Estimates for ideal, clean interfaces

* Rh(111) on MgAl2O4(001) (spinel structure): estimated r²SCAN+rVV10 (remark: this method failed a lab check: a work of adhesion's change between two substrates) work of separation 1.13 J/m²
* I4/mcm W2B(101) on Fm-3m LaS(100): estimated r²SCAN+rVV10 work of separation 2.01 J/m²